Surrogate-model predictions

When interstitial Cl adjacent to interstitial F (Cl_i–F_i) in anatase (TiO2) is calculated with estimated HSE, the binding energy (positive if they attract) (Fermi level at the conduction band's bottom) is 0.33 eV.
We ran ML-estimated HSE on Cd on W's site next to Si on W's site in 2H-WS2 (space group P63/mmc) and found that its binding energy (positive if they attract) (Cd_W(-1) + Si_W(-1) → Cd_W–Si_W(-2)) is 0.46 eV.
When a Fe-for-Ga substitution adjacent to interstitial H (Fe_Ga–H_i) in ZB GaAs is calculated with surrogate HSE, the binding energy (positive if they attract) (Fe_Ga(-1) + H_i(+1) → Fe_Ga–H_i(0)) is 0.94 eV.
When a C-for-N substitution adjacent to a C-for-Si substitution (CN–CSi) in beta-Si3N4 (space group P6_3/m) is calculated with ML-estimated HSE, the binding energy (positive if they attract) (between neutral defects) is 1.45 eV.
We ran ML-HSE on B on In's site next to interstitial Na in zinc-blende InP (space group F-43m) and found that its binding energy (positive if they attract) (B_In(0) + Na_i(+1) → B_In–Na_i(+1)) is 0.01 eV.
We ran ML-HSE on a Nb-for-Hf substitution adjacent to interstitial K (Nb_Hf–K_i) in m-HfO2 and found that its binding energy (positive if they attract) (Nb_Hf(-1) + K_i(0) → Nb_Hf–K_i(-1)) is 0.44 eV.
When Ag on Ge's site next to interstitial Na in rutile GeO2 (space group P42/mnm) is calculated with estimated HSE, the binding energy (positive if they attract) (Fermi level at the valence band's top) is 0.02 eV.
We ran ML-estimated HSE on a Br-for-O substitution adjacent to a Hf-for-Sn substitution (BrO–HfSn) in α-SnO and found that its binding energy (positive if they attract) (Br_O(+1) + Hf_Sn(0) → Br_O–Hf_Sn(+1)) is 0.03 eV.
We ran estimated HSE on a B-for-Ga substitution adjacent to a Ca-for-Ga substitution (BGa–CaGa) in monoclinic Ga2O3 and found that its binding energy (positive if they attract) (between neutral defects) is 0.91 eV.
We ran ML-predicted HSE on Al on C's site next to Be on Si's site in 3C-SiC (space group F-43m) and found that its binding energy (positive if they attract) (Al_C(+1) + Be_Si(-1) → Al_C–Be_Si(0)) is 2.81 eV.
We ran estimated HSE on interstitial Li adjacent to interstitial Ni (Li_i–Ni_i) in diamond cubic Si (space group Fd-3m) and found that its binding energy (positive if they attract) (between neutral defects) is 0.08 eV.
When interstitial Cl next to interstitial K in tetragonal SrTiO3 (space group I4/mcm) is calculated with ML-estimated HSE, the binding energy (positive if they attract) (Cl_i(0) + K_i(+1) → Cl_i–K_i(+1)) is 0.08 eV.
We ran estimated HSE on a Nb-for-Ga substitution adjacent to an Y-for-In substitution (NbGa–YIn) in CuAu-I ordered In0.5Ga0.5As (space group P-4m2) (ordered alloy) and found that its binding energy (positive if they attract) (Nb_Ga(0) + Y_In(0) → Nb_Ga–Y_In(0)) is 0.09 eV.
When a Cu-for-Zr substitution adjacent to interstitial H (Cu_Zr–H_i) in m-ZrO2 is calculated with surrogate HSE, the binding energy (positive if they attract) (Cu_Zr(-3) + H_i(+1) → Cu_Zr–H_i(-2)) is 1.53 eV.
We ran surrogate HSE on a substitutional Te dopant adjacent to interstitial Li (Te_Ge–Li_i) in Ge-I and found that its binding energy (positive if they attract) (Te_Ge(+2) + Li_i(+1) → Te_Ge–Li_i(+3)) is -0.56 eV.
When a Mg-for-Al substitution adjacent to interstitial Ni (Mg_Al–Ni_i) in sapphire (Al2O3) is calculated with ML-predicted HSE, the binding energy (positive if they attract) (between neutral defects) is 4.42 eV.
We ran ML-HSE on a Sn-for-Si substitution adjacent to interstitial C (Sn_Si–C_i) in alpha-quartz SiO2 (space group P3_221) and found that its binding energy (positive if they attract) (Sn_Si(0) + C_i(-1) → Sn_Si–C_i(-1)) is 1.48 eV.
We ran ML-estimated HSE on an Al-for-Si substitution adjacent to interstitial Cu (Al_Si–Cu_i) in zircon-type ZrSiO4 and found that its binding energy (positive if they attract) (Al_Si(0) + Cu_i(+2) → Al_Si–Cu_i(+2)) is 1.18 eV.
We ran ML-HSE on Cl on F's site next to Sr on Ca's site in CaF2 (space group Fm-3m) and found that its binding energy (positive if they attract) (Cl_F(+1) + Sr_Ca(0) → Cl_F–Sr_Ca(+1)) is 0.31 eV.
When a substitutional Cu dopant adjacent to a substitutional Ru dopant (CuC–RuC) in diamond (C) is calculated with surrogate HSE, the binding energy (positive if they attract) (Cu_C(-1) + Ru_C(+1) → Cu_C–Ru_C(0)) is 5.8 eV.
We ran ML-HSE on a Cd-for-In substitution adjacent to a Zn monovacancy (CdIn–VZn) in monoclinic InGaZnO4 (space group P2/m) (ordered alloy) and found that its binding energy (positive if they attract) (Cd_In(-1) + v_Zn(+1) → Cd_In–v_Zn(0)) is 0.53 eV.
When a Mn-for-Al substitution adjacent to interstitial Li (Mn_Al–Li_i) in wurtzite AlN (space group P6_3mc) is calculated with ML-predicted HSE, the binding energy (positive if they attract) (Fermi level at the valence band's top) is -1.07 eV.
When a Cl-for-O substitution adjacent to interstitial Cl (Cl_O–Cl_i) in ceria (CeO2) is calculated with ML-estimated HSE, the binding energy (positive if they attract) (between neutral defects) is 1.28 eV.